Surrogate-model predictions for known or invented materials

We ran ML-DFT (r2SCAN) on the (10-11) facet of Ac7CeTe2S6 (R3) and found that its surface energy is 0.76 J/m². When the (102) facet of Ga12Po9BiS2 (P4mm) is calculated with ML-r2SCAN+rVV10, the surface energy is 0.42 J/m². When the (001) facet of PdTeSe4 (C2/m) is calculated with ML-r2SCAN+rVV10, the surface energy is 0.23 J/m². We ran ML-DFT (r2SCAN) on the (103) surface of Mg2Sc2CuSn2Rh3 (P4/mmm) and found that its surface energy is 1.30 J/m². We ran ML-DFT (r2SCAN) on the (130) facet of Zr3NS (Cmcm) and found that its surface energy is 1.24 J/m². When the (101) facet of TaZrB3 (Cmcm) is calculated with ML-DFT (r2SCAN), the surface energy is 3.10 J/m². We ran ML-r2SCAN+U on the (021) facet of BeCrO4 (P1) and found that its surface energy is 0.36 J/m². When the (11-20) facet of Sb2AsSe (R-3m) is calculated with ML-r2SCAN+rVV10, the surface energy is 0.31 J/m². We ran ML-r2SCAN+U on the (100) facet of Fe2PdO5 (C2/c) and found that its surface energy is 1.19 J/m². We ran ML-r2SCAN+rVV10 on the (20-21) facet of Y2CS (P6_3/mmc) and found that its surface energy is 1.46 J/m². When the (0001) facet of Li7PS2 (R-3) is calculated with ML-DFT (r2SCAN), the surface energy is 0.41 J/m². When the (211) facet of Na2HgS2 (Ibam) is calculated with ML-r2SCAN+rVV10, the surface energy is 0.42 J/m².